# Approximate values from a learned model (not simulated directly)

Calculations on a Mo(110) (Im-3m)/Fe(110) (Im-3m) stack with ML-r2SCAN+rVV10 (remark: this method failed a lab check) yield an ideal work of separation (W_sep) of 5.64 J/m^2.

Calculations on the (100) facet of WNb2O5I6 (C2) with ML-r2SCAN+D4 yield a VBM depth below vacuum of 5.89 eV.

With an ML model of a dielectric-dependent hybrid with spin–orbit coupling, we obtain for the BaHfxSn1−xO3 (x = 0.25)/KTaxSb1−xO3 (x = 0.5) interface, pseudomorphic on AgNbO3(001) (remark: this method failed a lab check) a conduction-band edge of KTa0.5Sb0.5O3 above that of BaHf0.25Sn0.75O3 of 0.15 eV.

Calculations on thulium chromium sulfide (Tm2CrS4) (Pca2_1) (temperature: 300) with ML-r2SCAN+rVV10 yield an average LTC at 300 K excluding isotope scattering, from r2SCAN Boltzmann transport calculations of 2.00 W/m·K.

With ML-r2SCAN+rVV10, we obtain for Ca2LaCuSe4 (Cmcm) (temperature: 300) an average LTC at 300 K excluding isotope scattering, from r2SCAN Boltzmann transport calculations of 2.63 W/m·K.

With ML-r2SCAN+rVV10, we obtain for a CoSi2(111) (Fm-3m)/CdTe(110) (F-43m) stack (remark: this method failed a lab check) an ideal work of separation (W_sep) of 0.81 J/m^2.

Calculations on Cr2Mg3Rb4K4H20 (Fm-3m) with ML-DFT-r2SCAN yield an electron band mass of 0.87 mₑ.

With ML-r2SCAN+rVV10, we obtain for P63/mmc Ru(10-11) on P-3m1 SnSe2(0001) (remark: this method failed a lab check) an ideal work of separation (W_sep) of 2.81 J/m^2.

Calculations on the (110) facet of lanthanum iron nickel phosphide (LaFeNiP2) (I-4m2) with ML-DFT-r2SCAN yield an Ead of O using r²SCAN of -1.19 eV.

With ML-DFT-r2SCAN, we obtain for plutonium lanthanum nitride (PuLaN4) (C2) a B0 of 126 GPa.

Calculations on melt-quenched amorphous Si0.544C0.279N0.176:H (32 at.% H, ρ = 2.202 g/cm³) with ML-r2SCAN+rVV10 (remark: a learned potential made the glass) yield an elastic modulus of 121 GPa.

With ML-r2SCAN+rVV10, we obtain for melt-quenched amorphous B-Y-Ta-O (cation ratio B:Y:Ta = 48:36:16) (remark: a learned potential made the glass) an E_form of -3.15 eV per atom.